Machine-learning estimates for materials that may not exist:

Calculations on Sr(001) in contact with TaB(111) with ML-r2SCAN+rVV10 (remark: this method failed a lab check) yield a min(W$_{sep}$, 2γ_metal) of 0.8 J m⁻².

Calculations on Au(111) in contact with K-ended KMgF$_3$(001) with ML-r2SCAN+rVV10 (remark: this method failed a lab check) yield a min(W$_{sep}$, 2γ_metal) of 0.36 J m⁻².

Calculations on Sb(0001) in contact with CoSi$_2$(110) with ML-r2SCAN+rVV10 (remark: this method failed a lab check) yield a min(W$_{sep}$, 2γ_metal) of 0.6 J m⁻².

Calculations on Ga(010) in contact with CoSi(001) with ML-r2SCAN+rVV10 (remark: this method failed a lab check) yield a min(W$_{sep}$, 2γ_metal) of 2.3 J m⁻².

With ML-r2SCAN+rVV10, we obtain for Tl(0001) in contact with NiSi$_2$(111) (remark: this method failed a lab check) a min(W$_{sep}$, 2γ_metal) of 0.9 J m⁻².

With ML-r2SCAN+rVV10, we obtain for Ir(001) in contact with VSi$_2$(11$\bar{2}$1) (remark: this method failed a lab check) a min(W$_{sep}$, 2γ_metal) of 5 J m⁻².

Calculations on Ag(001) in contact with ZnWO$_4$(010) with ML-r2SCAN+rVV10 (remark: this method failed a lab check) yield a min(W$_{sep}$, 2γ_metal) of 0.7 J m⁻².

Calculations on CuAu(101) in contact with ThO$_2$(111) with ML-r2SCAN+rVV10 (remark: this method failed a lab check) yield a min(W$_{sep}$, 2γ_metal) of 0.9 J m⁻².